# Neural-network predictions for real and hypothetical materials (not simulated directly)

## CdBr2 in P3m1, at 300 K
ML-r2SCAN+rVV10 results
lattice contribution to thermal conductivity in the isotopically pure limit: 1.60 W/(m·K)

## Pnma SrCO3(100) on P-4m2 AlInP2(100) [zincblende (110)]
ML-r2SCAN+rVV10 with HSE06 band edges results
VBO (film − the substrate): -3.08 eV

## LaCrO3 in Pnma, O migration by the vacancy mechanism, charge: -2, path: the easiest
ML-r2SCAN on a learned potential's paths results
activation energy for migration: 0.64 eV

## Ge7Se8Sn (0001) in R3m, from the bulk band edges
ML-HSE06 results
ionization energy: 4.57 eV

## amorphous Hf81Nb12Al7 oxide
ML-r2SCAN with HSE06's shift results
remark: a learned potential made the glass; this method failed a lab check
predicted optical band gap (Tauc): 4.46 eV

## MgMn2GaTeS6O2 in P-1
ML-r2SCAN+U results
remark: without LO-TO splitting
top zone-centre optical mode: 664 cm⁻¹

## BaF6Mn2 in P-31m
ML-HSE06 results
predicted bandgap energy: 4.57 eV

## CaCoMg2O10V3 in R3c
ML-r2SCAN+U results
bulk modulus B_0: 165 GPa

## Gd5OSn3 in I4/mcm
ML-r2SCAN results
predicted bandgap energy: 0.00 eV

## AlCuNb2 (01-15) in R-3m
ML-r2SCAN results
E_surf: 2.05 J/m^2

## Ni2Si(100)/Al3Sc(111) interface
ML-r2SCAN+rVV10 results
remark: this method failed a lab check
work of separation: 3.25 J/m^2

## Sr2Au2Sn in Immm
ML-r2SCAN results
formation enthalpy: -0.79 eV per atom

## LaNbC2 in Cc, neutral C vacancy, C-rich
ML-r2SCAN results
formation energy: 0.81 eV

## Ba2Ge5MgZn2 (0001) in P-31m
ML-r2SCAN results
E_surf: 0.65 J/m^2

## Hf3N2Zr (01-11) in P-3m1
ML-r2SCAN results
E_surf: 1.85 J/m^2

## InO in I4/mmm, P on O's site, in the growth that favours it most
ML-r2SCAN with HSE06 band edges results
remark: further charges may be stable
defect formation enthalpy with the Fermi energy at midgap: 3.33 eV

## Al0.0625Ga0.9375As0.25P0.75/Al0.1875Ga0.8125Sb on GaAs(001)
ML-HSE06+SOC results
remark: this method failed a lab check
CBO (second layer − the first layer): -0.02 eV

## C12H10Br2HgBi2O4 in P-1
ML-r2SCAN+rVV10 results
conduction-band effective mass: 2.76 m_0

## crystalline Mo3Ta/a-HfO2 stack
ML-r2SCAN results
remark: a learned potential made the glass
unrelaxed work of separation: 2.77 J/m^2

## In0.5Al0.5As0.375P0.625/In0.125Ga0.875As0.625P0.375, coherently strained to (001)-oriented GaAs
ML-HSE06+SOC results
remark: this method failed a lab check
VBO (first layer − the second layer): -0.34 eV

## Hf2N36Ti3Zr30 in R-3
ML-r2SCAN results
intrinsic resistivity at 300 K: 28.2 μΩ-cm

## CrGe16In16Si15 in R3
ML-r2SCAN results
bulk modulus B_0: 63 GPa

## Ag0.5K0.5NbO3/SrHfO3, coherently strained to (001)-oriented BiAl0.25Sc0.75O3
an ML model of a dielectric-dependent hybrid+SOC results
remark: this method failed a lab check
CBO (second layer − the first layer): 2.91 eV

## AsIn2S3 in P-1
ML-r2SCAN results
bulk modulus B_0: 25.1 GPa

## PbGaSiO4(OH) in Pnma, (100) surface
ML-r2SCAN results
ionization energy: 6.29 eV

## K4YNp3O12 in Im-3m
ML-r2SCAN+U results
predicted bandgap energy: 1.77 eV

## amorphous Hf39Ge23Zr22Si16 oxide
ML-r2SCAN with HSE06's shift results
remark: a learned potential made the glass; this method failed a lab check
predicted optical band gap (Tauc): 5.45 eV

## amorphous Fe71B29 oxide
ML-r2SCAN+rVV10 results
remark: a learned potential made the glass
energy of formation ΔE_f: -2.20 eV per atom

## AlGeTc in C2/c
ML-r2SCAN+rVV10 results
modulus of rigidity: 134 GPa

## MnO12Sn6 in R-3
ML-r2SCAN results
bulk modulus B_0: 168 GPa

## Ba3IrMnO6 in C2/c
ML-PBEsol+U results
remark: without LO-TO splitting
top zone-centre optical mode: 604 cm⁻¹

## CoIn3P2Sb2 in Pmm2, antisite phosphorus on the cobalt sublattice
ML-r2SCAN with HSE06 band edges results
remark: further charges may be stable
transition level ε(1+/0) measured from the VBM: 0.42 eV